Task: estimate the ML-HSE06 with spin–orbit coupling result for the MgSe/Ga0.9375In0.0625As interface, pseudomorphic on ZnSe0.75Te0.25(110) (remark: this method failed a lab check).
Answer: conduction band offset Ec(In0.0625Ga0.9375As) − Ec(MgSe) -0.76 eV

Task: estimate the ML-DFT (r2SCAN) result for Ca2AgBiTe4 (space group Fmm2).
Answer: optical permittivity ε_opt 14.6

Task: estimate the ML-r²SCAN and HSE06 result for ZrMoO5 (space group C2/c).
Answer: static dielectric constant 21.4

Task: estimate the ML-HSE06 with spin–orbit coupling result for the In0.5625Al0.3125Ga0.125P/Ge0.5Si0.5 interface, pseudomorphic on In0.9375Al0.0625P(110) (remark: this method failed a lab check).
Answer: valence band offset Ev(In0.5625Al0.3125Ga0.125P) − Ev(Si0.5Ge0.5) -0.81 eV

Task: estimate the ML-r²SCAN+rVV10 result for K10Rb2TiPb5Sn3S4 (104) (space group P-1).
Answer: ionization energy 2.51 eV

Q: What does ML-DFT (r2SCAN) give for NiAl on InAlP2(001)?
A: The specific interfacial energy is 1.10 J m-2.

Q: What does ML-r²SCAN+rVV10 give for BaMg12Be14As18 (space group C2/m) (remark: without LO-TO splitting)?
A: The highest-frequency Γ mode without LO–TO splitting is 531 cm⁻¹.

Q: What does ML-DFT (r2SCAN) give for a crystalline Ni3Tc electrode on amorphous Al2O3, interfacial oxygen 2 nm⁻² (remark: a learned potential made the glass)?
A: The ideal work of separation with unrelaxed surfaces is 1.78 J m-2.

Task: estimate the ML-r²SCAN+rVV10 result for Ra2CaPtO6 (space group Fm-3m).
Answer: estimated electronic band gap 0.00 eV

Task: estimate the ML-DFT (r2SCAN) result for a crystalline AgCr electrode on amorphous ZrO2, interfacial oxygen 7 nm⁻² (remark: a learned potential made the glass).
Answer: ideal work of separation with unrelaxed surfaces 2.72 J m-2

Q: What does ML-r²SCAN+rVV10 give for Immm CsS(011) on top of Pnma CaSnO3(001) (remark: this method failed a lab check)?
A: The interfacial work of separation is 0.46 J m-2.

Task: estimate the ML-DFT (r2SCAN) result for Sr7LaIr4Ta4O24 (space group P1).
Answer: G-modulus 71 GPa

Task: estimate the ML-DFT (r2SCAN) result for Ti4ZnN2 (space group R-3m).
Answer: G-modulus 93 GPa

Task: estimate the ML-DFT (r2SCAN) result for WPd12In3 (space group P4/mmm).
Answer: estimated electronic band gap 0.00 eV

Q: What does ML-r²SCAN+rVV10 give for a neutral Va_S center in ZnMnCr4S8 (space group F-43m) (S-rich chemical potentials)?
A: The ΔEf is 3.69 eV.

Task: estimate the ML-DFT (r2SCAN) result for Sm3YPd4O14 (space group Fd-3m) (at 300 K).
Answer: κ_lat without phonon-isotope scattering 8.6 W m-1 K-1

Task: estimate the ML-r²SCAN+U result for CuCrF5 (space group C2/m).
Answer: effective mass of a hole (m*h) 8.3 m₀

Task: estimate the ML-r²SCAN+rVV10 result for amorphous Zn86Zr8Ga6 oxide (remark: a learned potential made the glass).
Answer: E 93 GPa

Q: What does ML-r²SCAN+rVV10 give for Be2CdHg3Se6 (space group P3m1)?
A: The electron band mass is 0.092 m₀.

Q: What does ML-HSE06 with spin–orbit coupling give for the AlSb/InP0.1875As0.8125 interface, pseudomorphic on InP(001) (remark: this method failed a lab check)?
A: The valence band offset Ev(AlSb) − Ev(InAs0.8125P0.1875) is 0.42 eV.

Q: What does ML-DFT (r2SCAN) give for a neutral Va_Ba center in Ba3Ga2N4 (space group P1) (Ba-rich chemical potentials)?
A: The ΔEf is 3.65 eV.

Task: estimate the ML-r²SCANh result for La2Al3As5 (space group I-4m2).
Answer: static dielectric constant 22.1

Q: What does ML-DFT (r2SCAN) give for the (10-14) surface of NaSmTe2 (space group R-3m) (remark: 4f levels left out)?
A: The ionization energy is 5.03 eV.

Q: What does ML-DFT (r2SCAN) give for RbNa3Sn4F12 (space group P2/m) (remark: without LO-TO splitting)?
A: The highest-frequency Γ mode without LO–TO splitting is 506 cm⁻¹.